# Predictions of a model fitted to DFT for known or invented materials (not calculations)

single-layer phosphorene in contact with Pt(111) was studied in ML-r²SCAN+rVV10, where its work of adhesion W$_{adh}$ for rigid separation equals 2.96 J m-2.
Within ML-r²SCAN, the (100) surface of VSbTe (P213) is found to have a workfunction of 4.60 eV.
Within ML-r²SCAN+rVV10, the (010) face of SbSe$_2$ (Cm, no. 8) is found to have an ionisation energy of 5.34 eV.
Within ML-r²SCAN on a learned potential's paths, V$_{O}$ migration in C$_{10}$H$_{13}$NaO$_9$ (P-1, no. 2) (ion charge: -2, path: the easiest) is found to have a diffusion barrier of 0.89 eV.